A fitted model's guesses for known or invented materials.

[ML-r²SCAN] amorphous Ti49Si26Ta25 oxide (remark: a learned potential made the glass): total dielectric constant (electronic + ionic) = 15
[ML-r²SCAN] amorphous In75Zn11Fe9Ga5 oxide (remark: a learned potential made the glass): total dielectric constant (electronic + ionic) = 16
[ML-r²SCAN] amorphous Ge0.08Sb0.22Se0.26S0.44 (remark: a learned potential made the glass): total dielectric constant (electronic + ionic) = 14
[ML-r²SCAN] amorphous silicon zirconium aluminum boron oxynitride (Zr/(Si+Zr+Al+B) = 0.23, Al/(Si+Zr+Al+B) = 0.14, B/(Si+Zr+Al+B) = 0.14, N/(N+O) = 0.24) (remark: a learned potential made the glass): total dielectric constant (electronic + ionic) = 9
[ML-r²SCAN] amorphous Y0.74Si0.15Hf0.11O1.63 (remark: a learned potential made the glass): total dielectric constant (electronic + ionic) = 17
[ML-r²SCAN] amorphous Si91Nb9 oxynitride with 28% N (remark: a learned potential made the glass): total dielectric constant (electronic + ionic) = 6.0
[ML-r²SCAN] amorphous silicon hafnium strontium oxynitride (Hf/(Si+Hf+Sr) = 0.27, Sr/(Si+Hf+Sr) = 0.15, N/(N+O) = 0.39) (remark: a learned potential made the glass): total dielectric constant (electronic + ionic) = 11
[ML-r²SCAN] amorphous lutetium oxynitride (N/(N+O) = 0.43) (remark: a learned potential made the glass): total dielectric constant (electronic + ionic) = 18
[ML-r²SCAN] amorphous Nb50Si34Sn16 oxide (remark: a learned potential made the glass): total dielectric constant (electronic + ionic) = 12
[ML-r²SCAN] amorphous Sb21Ti23As22Te34 (remark: a learned potential made the glass): total dielectric constant (electronic + ionic) = 29
[ML-r²SCAN] amorphous boron oxynitride (N/(N+O) = 0.5) (remark: a learned potential made the glass): total dielectric constant (electronic + ionic) = 4.7
[ML-r²SCAN] amorphous In0.31Ge0.26Sn0.22Zn0.21O1.635 (remark: a learned potential made the glass): total dielectric constant (electronic + ionic) = 13
[ML-r²SCAN] amorphous Hf0.47Ti0.39W0.14O2.14 (remark: a learned potential made the glass): total dielectric constant (electronic + ionic) = 20
[ML-r²SCAN] amorphous aluminum zirconium silicon oxynitride (Zr/(Al+Zr+Si) = 0.25, Si/(Al+Zr+Si) = 0.18, N/(N+O) = 0.37) (remark: a learned potential made the glass): total dielectric constant (electronic + ionic) = 13
[ML-r²SCAN] amorphous Zn34In27Sn25Mo14 oxide (remark: a learned potential made the glass): total dielectric constant (electronic + ionic) = 16
[ML-r²SCAN] amorphous silicon yttrium barium boron oxynitride (Y/(Si+Y+Ba+B) = 0.09, Ba/(Si+Y+Ba+B) = 0.07, B/(Si+Y+Ba+B) = 0.06, N/(N+O) = 0.08) (remark: a learned potential made the glass): total dielectric constant (electronic + ionic) = 6.0
[ML-r²SCAN] amorphous P0.79Y0.21O2.29 (remark: a learned potential made the glass): total dielectric constant (electronic + ionic) = 6.2
[ML-r²SCAN] amorphous Zn43Ge39Fe12B6 oxide (remark: a learned potential made the glass): total dielectric constant (electronic + ionic) = 10
[ML-r²SCAN] amorphous Si44N23H12C21 at 2.096 g/cm³ (remark: a learned potential made the glass): total dielectric constant (electronic + ionic) = 8
[ML-r²SCAN] amorphous Ga77Ba18Sr5 oxynitride with 65% N (remark: a learned potential made the glass): total dielectric constant (electronic + ionic) = 14
[ML-r²SCAN] amorphous Sb31Ge17P11Si41 (remark: a learned potential made the glass): total dielectric constant (electronic + ionic) = 22
[ML-r²SCAN] amorphous Sn0.46In0.43Si0.11O1.785 (remark: a learned potential made the glass): total dielectric constant (electronic + ionic) = 14
[ML-r²SCAN] amorphous Sr0.78Al0.22O1.11 (remark: a learned potential made the glass): total dielectric constant (electronic + ionic) = 13
[ML-r²SCAN] amorphous germanium oxynitride (N/(N+O) = 0.5) (remark: a learned potential made the glass): total dielectric constant (electronic + ionic) = 10
[ML-r²SCAN] amorphous Ta0.81Si0.19O2.41 (remark: a learned potential made the glass): total dielectric constant (electronic + ionic) = 15
[ML-r²SCAN] amorphous Al46Si32B22 oxynitride with 16% N (remark: a learned potential made the glass): total dielectric constant (electronic + ionic) = 6.3
[ML-r²SCAN] amorphous Ni38In35Bi27 oxide (remark: a learned potential made the glass): total dielectric constant (electronic + ionic) = 19
[ML-r²SCAN] amorphous yttrium boron tungsten oxynitride (B/(Y+B+W) = 0.2, W/(Y+B+W) = 0.06, N/(N+O) = 0.42) (remark: a learned potential made the glass): total dielectric constant (electronic + ionic) = 19
[ML-r²SCAN] amorphous Hf0.54Si0.37Zr0.09O2 (remark: a learned potential made the glass): total dielectric constant (electronic + ionic) = 12
[ML-r²SCAN] amorphous Ba0.54Ga0.46O1.23 (remark: a learned potential made the glass): total dielectric constant (electronic + ionic) = 14
[ML-r²SCAN] amorphous Zr0.5Mg0.5O1.5 (remark: a learned potential made the glass): total dielectric constant (electronic + ionic) = 18
[ML-r²SCAN] amorphous hafnium silicon oxynitride (Si/(Hf+Si) = 0.17, N/(N+O) = 0.4) (remark: a learned potential made the glass): total dielectric constant (electronic + ionic) = 20